crystal & space group & case & method & remark & result \\
\hline
tetragonal Zr₅Te₄ (100) on t-ZrO₂ (101), lattice match 3 & - & - & ML-r²SCAN+rVV10 with HSE06 band edges & this method failed a lab check & electron barrier height 0.79 eV \\
SbSe₂ & C2/m & (010) face, from the bulk band edges & ML-HSE & - & ionisation energy 5.34 eV \\
Sc2HfTiIr4 & I4/mmm & neutral Ir vacancy, Ir-rich & ML-r²SCAN & - & defect formation energy 1.47 eV \\
MoInMg₂F₉ & Cc & - & ML-r²SCAN+rVV10 & - & CBM effective mass 7.1 m0 \\
V3W4Co4 & C2/m & (510) surface & ML-r²SCAN & - & E_surf 2.92 J/m² \\
PdNi₄Sc & F4̄3m & (100) face & an ML model of the study of adsorption in HSE06 (starting from r²SCAN's structures) & - & energy of adsorption of CO from the Heyd–Scuseria–Ernzerhof (HSE06) functional -2.14 eV \\
1L-antimonene supported on Co (101̄0) & - & - & ML-r²SCAN+rVV10 with HSE06 band edges & this method failed a lab check & electron barrier height 0.90 eV \\
Ag2AlYO4 & I-4 & - & ML-r²SCAN+rVV10 & - & r2SCAN-BTE orientationally averaged lattice thermal conductivity at room temperature in the isotopically pure limit 1.03 W m-1 K-1 \\
HfN on CdSe(0001) & - & - & ML-r²SCAN & - & interface energy 0.49 J/m² \\
Li8Al16Nb5V3N32 & P1 & - & ML-r²SCAN, quasi-harmonic to first order & - & average linear CTE at room temperature (r2SCAN) 4.9 10⁻⁶/K \\
AlKSiS₄ & I4̄ & (121) face, from the bulk band edges & ML-r²SCAN+rVV10 & - & ionisation energy 6.84 eV \\
Si/Si₀.₆₈₇₅Ge₀.₂₈₁₂₅Sn₀.₀₃₁₂₅ heterojunction on Ge(001) & - & - & ML-HSE06 + spin-orbit coupling & this method failed a lab check & ΔE_v (Si relative to Si₀.₆₈₇₅Ge₀.₂₈₁₂₅Sn₀.₀₃₁₂₅) -0.15 eV \\